Surrogate-model predictions

Cmcm ScSi(001) on R3c BiAlO3(11-20)
functional: ML-estimated r²SCAN+rVV10
remark: this method failed a lab check: work of separation
ideal work of separation: 2.17 J/m^2

cubic SiGe (110) covered by orthorhombic PdSe₂ (001)
functional: ML-estimated r²SCAN+rVV10
ideal work of separation: 0.69 J/m^2

orthorhombic ScGe₂ (010) covered by TaN (101̄1) [P6̄2m]
functional: ML-estimated r²SCAN+rVV10
ideal work of separation: 2.74 J/m^2

Im-3m Fe(110) on I4/mmm Pr2O2Te(101)
functional: ML-estimated r²SCAN+rVV10
remark: this method failed a lab check: work of separation
ideal work of separation: 1.27 J/m^2

I-42d CuInS2(101) on Immm K2PtS2(001)
functional: ML-estimated r²SCAN+rVV10
ideal work of separation: 0.33 J/m^2

tetragonal Cu₂S (102) covered by fcc Pd (110)
functional: ML-estimated r²SCAN+rVV10
remark: this method failed a lab check: work of separation
ideal work of separation: 2.46 J/m^2

cubic Ca (100) covered by hexagonal NbN (101̄1)
functional: ML-estimated r²SCAN+rVV10
ideal work of separation: 2.33 J/m^2

TaN (101̄0) [P6̄m2] covered by orthorhombic PdGe (011)
functional: ML-estimated r²SCAN+rVV10
ideal work of separation: 1.22 J/m^2

tetragonal CuAl₂ (101) covered by hexagonal Cd (101̄1)
functional: ML-estimated r²SCAN+rVV10
ideal work of separation: 1.68 J/m^2

cubic CdS (111)B covered by hexagonal Y₅Ge₃ (0001)
functional: ML-estimated r²SCAN+rVV10
remark: this method failed a lab check: work of separation
ideal work of separation: 2.28 J/m^2

Rh(001) on Mo2N(001) (anti-anatase structure)
functional: ML-estimated r²SCAN+rVV10
remark: this method has passed no lab check, and failed one on pairs that react
ideal work of separation: 4.34 J/m^2

tetragonal SrTiN₂ (001) covered by kesterite Cu₂ZnGeTe₄ (001)
functional: ML-estimated r²SCAN+rVV10
ideal work of separation: 1.11 J/m^2